Estimated by a model fitted to DFT

With ML-predicted HSE06, we obtain for the Ti–W complex (Ti$_\text{Ga}$–W$_\text{Ga}$) in cubic gallium monophosphide (remark: shallow levels aren't counted) a transition level above valence band (0/-1) of 1.96 eV.
With ML-HSE06, we obtain for the Pd–Pd complex (Pd$_\text{Si}$–Pd$_\text{Si}$) in diamond cubic elemental silicon a binding energy (positive if they attract) (Fermi level at mid-gap) of 1.27 eV.
With estimated HSE06, we obtain for the Al–O complex (Al$_\text{Hf}$–O$_\text{i}$) in hafnium(IV) oxide (Pca2$_{1}$) (remark: shallow levels aren't counted) a transition level above valence band (-1/-3) of 2.59 eV.
With ML-HSE06, we obtain for the Ga–La complex (Ga$_\text{Sn}$–La$_\text{Sn}$) in α-tin(II) oxide (P4/nmm) a binding energy (positive if they attract) (Ga_Sn(-1) + La_Sn(+1) → Ga_Sn–La_Sn(0)) of 0.44 eV.
With surrogate r2SCAN, we obtain for Ru hopping between interstitial positions in rhombohedral lithium metatantalate (q = +1) a migration barrier of 1.88 eV.
With ML-predicted HSE06, we obtain for the Cl–Si complex (Cl$_\text{N}$–Si$_\text{Ga}$) in hexagonal gallium mononitride (remark: shallow levels aren't counted) a transition level above valence band (+3/+1) of 2.3 eV.
Calculations on Ge on Si's site next to interstitial Cu in alpha-quartz SiO2 (P3221) with ML-predicted HSE06 yield a binding energy (positive if they attract) (Ge_Si(0) + Cu_i(+2) → Ge_Si–Cu_i(+2)) of 0.04 eV.
With ML-estimated r2SCAN, we obtain for Te migration by the vacancy mechanism in TaC (Fm-3m) (rock-salt, on C's site, paired with a vacancy of C) a migration barrier of 4.5 eV.